Estimates, from a fitted model

ML-estimated volume per atom [Å³ per atom]:
K6Nb4S25: 24.6
HfCoMo6: 15.68
I9H3BCl4F2O2: 27.7
K3SnF7: 16.53
SrCu4SiAs4O17: 12.42
Al4Zn2Si5O18: 13.05
KCoAg3C6N6: 18.81
Tl0.99Na0.01RbF4: 17.20
Te2SeO7: 14.86
Pr2WC: 22.0
SrH4NClO5: 11.70
Pd3Ge8O8 (No. 15): 15.66
Sm6ZnH2C2O13: 12.67
YbSi2Ru2: 16.16
Nd3As5O12: 15.33
SrPd(ClO3)4: 15.49